{"compound": "Ra3Ga3TaSi2O14", "space_group": "P321, trigonal", "method": "ML-DFT-r2SCAN", "α_e": 2.7}